Estimates for ideal, clean interfaces

{"compound": "tetragonal HfO₂(001)/CaHI(001) stack", "method": "ML-predicted r2SCAN+rVV10", "ideal work of separation [J/m²]": 0.24}
{"compound": "I4/mmm Gd2BiO2(001) on P63/mmc Ti2AlN(0001)", "method": "ML-predicted r2SCAN+rVV10", "ideal work of separation [J/m²]": 3.2}
{"compound": "Mo₂GaC(0001)/PdCu₃(100) stack", "method": "ML-predicted r2SCAN+rVV10", "ideal work of separation [J/m²]": 4.5}
{"compound": "MgAu(110)/Sc₅Ge₃(101̄0) stack", "method": "ML-predicted r2SCAN+rVV10", "ideal work of separation [J/m²]": 2.46}
{"compound": "ZnTiO₃(101̄4)/ZrS₃(001) stack", "method": "ML-predicted r2SCAN+rVV10", "ideal work of separation [J/m²]": 0.33}
{"compound": "MoN(112̄0)/ZnPtF₆(011̄2) stack", "method": "ML-predicted r2SCAN+rVV10", "remark": "this method failed a lab check: work of separation", "ideal work of separation [J/m²]": 2.92}
{"compound": "Pm-3m YPt3(100) on P42/mnm TiO2(100)", "method": "ML-predicted r2SCAN+rVV10", "remark": "this method failed a lab check: work of separation", "ideal work of separation [J/m²]": 1.36}
{"compound": "YGe₃(001)/MoB₂(101̄1) stack", "method": "ML-predicted r2SCAN+rVV10", "ideal work of separation [J/m²]": 3.29}